SnGaAsO6 [P-31c] by ML-DFT-r2SCAN → optical dielectric constant 4.17
SnCa3I8 [R-3m], at 300 K by ML-r2SCAN+rVV10 → phonon thermal conductivity of the isotopically pure crystal 1.03 W/mK
SnV/a-Al2O3 gate stack by ML-DFT-r2SCAN (remark: a learned potential made the glass) → work of separation W_sep without relaxation 0.43 J/m^2
CoRaF4 [I4/mcm] by ML-r2SCAN+U → predicted energy band gap 3.98 eV